# Machine-learning estimates for known or invented materials (not simulated directly)

ML-r2SCAN predicts that Mg₂IrZn₂ in C2/c has a formation energy of -0.3 eV per atom.
ML-r2SCAN gives Sc10RuZn3 in P63/mmc a formation energy of -0.3 eV per atom.